Machine-learning estimates, not calculations

With ML-estimated r2SCAN+rVV10, we obtain for LuS (100) (Fm-3m) with a TaSb2 (001) (C2/m) overlayer a work of separation of 1.8 J/m^2. Calculations on Ni3Si (111) (Pm-3m) with a Ta2Ni (110) (I4/mcm) overlayer with ML-estimated r2SCAN+rVV10 yield a work of separation of 5.4 J/m^2.